At the ML-r2SCAN+rVV10 level, glassy Si0.59B0.25P0.16O1.955 (remark: a learned potential made the glass) shows a mean coordination of the cations of 3.78.
At the ML-r2SCAN+rVV10 level, glassy HfBOxNy (Hf:B = 73:27, O:N = 50:50) (remark: a learned potential made the glass) shows a mean coordination of the cations of 5.28.
According to ML-r2SCAN+rVV10, glassy Nb0.89Sn0.11O2.445 (remark: a learned potential made the glass) has a mean coordination of the cations of 5.56.
At the ML-r2SCAN+rVV10 level, amorphous Na55In27La18 oxide (remark: a learned potential made the glass) shows a mean coordination of the cations of 5.09.
At the ML-r2SCAN+rVV10 level, amorphous Sb56Sn23W21 oxide (remark: a learned potential made the glass) shows a mean coordination of the cations of 5.28.
At the ML-r2SCAN+rVV10 level, glassy W0.39Ti0.36P0.25O2.515 (remark: a learned potential made the glass) shows a mean coordination of the cations of 4.89.
At the ML-r2SCAN+rVV10 level, amorphous Si72Cu18B10 oxide (remark: a learned potential made the glass) shows a mean coordination of the cations of 3.91.
According to ML-r2SCAN+rVV10, glassy SiNbOxNy (Si:Nb = 64:36, O:N = 85:15) (remark: a learned potential made the glass) has a mean coordination of the cations of 4.41.
According to ML-r2SCAN+rVV10, glassy In0.36Sn0.31La0.17Hf0.16O1.735 (remark: a learned potential made the glass) has a mean coordination of the cations of 6.01.
According to ML-r2SCAN+rVV10, non-crystalline Ta–Nb–Ge–O (17.4 at.% Ta, 8.1 at.% Nb, 3.5 at.% Ge and 70.9 at.% O) (remark: a learned potential made the glass) has a mean coordination of the cations of 5.43.
According to ML-r2SCAN+rVV10, amorphous Sn34Ga35Al31 oxide (remark: a learned potential made the glass) has a mean coordination of the cations of 5.09.
According to ML-r2SCAN+rVV10, amorphous Cu29Ti26Si23Nb22 oxide (remark: a learned potential made the glass) has a mean coordination of the cations of 4.86.